Approximate values: calculated results with some random noise added.

The approximate r2SCAN pairing energy for Ge$_\text{Zr}^{0}$ + N$_\text{O}^{-}$ -> (Ge$_\text{Zr}$–N$_\text{O}$)$^{-}$ (positive means attraction) for the Ge$_\text{Zr}$–N$_\text{O}$ complex in monoclinic zirconia (#14) is 0.2 eV.
For monolayer Bi$_{2}$Te$_{2}$S stacked on monolayer copper tungsten sulfide (remark: this method failed a lab check: barrier for holes), we find the approximate r2SCAN+rVV10 with HSE06 band edges valence band offset (Cu$_{2}$WS$_{4}$ relative to Bi$_{2}$Te$_{2}$S) to be -0.8 eV.
For the bismuth selenide (0001)/strontium hydride bromide (001) heterojunction, we find the approximate r2SCAN+rVV10 with HSE06 band edges conduction band offset (Bi$_{2}$Se$_{3}$ relative to SrHBr) to be about -3.53 eV.
Density functional theory with approximate PBE0 puts the metastable (+/2+) level relative to the valence band maximum for the O$_\text{i}$–O$_\text{i}$ complex in IGZO (#10, an ordered alloy) at 1.36 eV.
Turning to Te in W at 650 K, the approximate r2SCAN free energy of grain boundary segregation amounts to -2.09 eV.
